Estimates for ideal, clean interfaces

Within ML-r²SCAN+rVV10, tetragonal BaNb$_4$O$_6$ (001)/cubic scandium monoselenide (100) is found to have an ideal work of separation of 1.6 J m-2.

Within ML-r²SCAN+rVV10, Pm-3m Ca3PN(110) on Fd-3m Ag2MoO4(110) is found to have an ideal work of separation of 2.2 J m-2.

kagome CoSn (0001)/WC-type zirconium monotelluride (10$\bar{1}$0) was studied in ML-r²SCAN+rVV10, where its ideal work of separation equals 1.3 J m-2.

trigonal Mg$_3$Nb$_6$O$_{11}$ (10$\bar{1}$0)/wurtz-stannite Cu$_2$CdSiS$_4$ (010) was studied in ML-r²SCAN+rVV10, where its ideal work of separation equals 1.1 J m-2.

cubic Nb$_3$Pt (110)/cubic indium phosphide (110) was studied in ML-r²SCAN+rVV10 (remark: this method failed a lab check: work of separation), where its ideal work of separation equals 3.2 J m-2.

Within ML-r²SCAN+rVV10, orthorhombic barium chloride (100)/tetragonal tellurium dioxide (101) is found to have an ideal work of separation of 0.5 J m-2.

hexagonal holmium (10$\bar{1}$0)/δ-Ni$_2$Si (101) was studied in ML-r²SCAN+rVV10, where its ideal work of separation equals 3.8 J m-2.

Within ML-r²SCAN+rVV10, rock-salt indium monotelluride (100)/cubic gallium arsenide (110) (remark: this method failed a lab check: work of separation) is found to have an ideal work of separation of 0.5 J m-2.

hexagonal YCu$_5$ (11$\bar{2}$1)/hexagonal molybdenum monocarbide (10$\bar{1}$0) was studied in ML-r²SCAN+rVV10, where its ideal work of separation equals 4 J m-2.

Within ML-r²SCAN+rVV10, rhombohedral RbHoO$_2$ (10$\bar{1}$4)/tetragonal tribarium silicate (112) is found to have an ideal work of separation of 0.7 J m-2.

hexagonal tungsten mononitride (0001)/rhombohedral trinickel diselenide (10$\bar{1}$1) was studied in ML-r²SCAN+rVV10, where its ideal work of separation equals 3.1 J m-2.

WC-type zirconium monotelluride (11$\bar{2}$0)/bcc lithium (110) was studied in ML-r²SCAN+rVV10, where its ideal work of separation equals 1.2 J m-2.

Within ML-r²SCAN+rVV10, Im-3m Ta(110) on P-3m1 ZrSe2(0001) (remark: this method failed a lab check: work of separation) is found to have an ideal work of separation of 1.9 J m-2.

Within ML-r²SCAN+rVV10, cubic carbon (111)/cubic aluminum antimonide (110) is found to have an ideal work of separation of 3 J m-2.

face-centered cubic silver (100)/B2 YAg (100) was studied in ML-r²SCAN+rVV10, where its ideal work of separation equals 2.4 J m-2.

cubic Cu$_3$Au (100)/hexagonal gallium nitride (11$\bar{2}$0) was studied in ML-r²SCAN+rVV10 (remark: this method failed a lab check: work of separation), where its ideal work of separation equals 2.1 J m-2.

Within ML-r²SCAN+rVV10, cubic barium telluride (100)/tetragonal hafnium oxide (100) is found to have an ideal work of separation of 0.6 J m-2.

Within ML-r²SCAN+rVV10, TiAl(101) on HfSi(111) (FeB structure) (remark: this method has passed no lab check, and failed one on pairs that react) is found to have an ideal work of separation of 3.1 J m-2.

half-Heusler lithium zinc phosphide (110)/cubic SiGe (110) was studied in ML-r²SCAN+rVV10, where its ideal work of separation equals 2.1 J m-2.

tetragonal tantalum tetratelluride (100)/tetragonal copper indium sulfide (110) was studied in ML-r²SCAN+rVV10 (remark: this method failed a lab check: work of separation), where its ideal work of separation equals 0.4 J m-2.

Pnma YF3(101) on P63mc CdBr2(0001) [4H polytype] was studied in ML-r²SCAN+rVV10, where its ideal work of separation equals 0.2 J m-2.

Within ML-r²SCAN+rVV10, tetragonal Hf$_3$Ge$_2$ (110)/hexagonal tantalum diboride (10$\bar{1}$2) is found to have an ideal work of separation of 4.1 J m-2.

cubic LaZn (111)/tetragonal tungsten disilicide (001) was studied in ML-r²SCAN+rVV10, where its ideal work of separation equals 3 J m-2.

trigonal titanium ditelluride (0001)/tetragonal niobium arsenide (103) was studied in ML-r²SCAN+rVV10, where its ideal work of separation equals 0.5 J m-2.

Within ML-r²SCAN+rVV10, orthorhombic Ag$_3$Sn (001)/orthorhombic Ru$_5$Si$_3$ (100) is found to have an ideal work of separation of 2.7 J m-2.

α-Ta (111)/cubic lead telluride (111) was studied in ML-r²SCAN+rVV10 (remark: this method failed a lab check: work of separation), where its ideal work of separation equals 2.5 J m-2.

Within ML-r²SCAN+rVV10, Im-3m Cs(110) on P21/m HfTe3(001) is found to have an ideal work of separation of 0.9 J m-2.

Within ML-r²SCAN+rVV10, cubic SnF$_3$ (100)/orthorhombic scandium(III) sulfide (001) is found to have an ideal work of separation of 0.7 J m-2.

Within ML-r²SCAN+rVV10, cubic SrMg (111)/β-Mg$_2$Si (111) (remark: this method failed a lab check: work of separation) is found to have an ideal work of separation of 1.1 J m-2.

hexagonal tungsten diboride (0001)/D022 NbGa$_3$ (001) was studied in ML-r²SCAN+rVV10, where its ideal work of separation equals 4.9 J m-2.

cubic HoTl (100)/tetragonal cobalt distannide (110) was studied in ML-r²SCAN+rVV10, where its ideal work of separation equals 2.8 J m-2.

B2 YAg (110)/cubic Laves phase YNi$_2$ (110) was studied in ML-r²SCAN+rVV10, where its ideal work of separation equals 3.1 J m-2.